Surrogate-model predictions

{"formula": "PaIr3 (110)/Ba2SnO4 (001)", "xc": "ML-estimated r²SCAN+rVV10", "remark": "this method failed a lab check: work of separation", "work of separation per unit area [J/m^2]": 1.27}
{"formula": "I4/mmm HfH2(101) on Fm-3m NbC(100)", "xc": "ML-estimated r²SCAN+rVV10", "work of separation per unit area [J/m^2]": 2.1}
{"formula": "Rh2O3 (001)/cubic C (110)", "xc": "ML-estimated r²SCAN+rVV10", "work of separation per unit area [J/m^2]": 3.74}
{"formula": "Zn (0001)/FeSi (100)", "xc": "ML-estimated r²SCAN+rVV10", "remark": "this method failed a lab check: work of separation", "work of separation per unit area [J/m^2]": 2.62}